Surrogate-model predictions

At the ML-predicted HSE06 level, Re substituting for Hf directly beside Li at an interstitial site in monoclinic HfO2 (remark: shallow levels aren't counted) shows a +3/+2 ionization level above the VBM of 2.38 eV.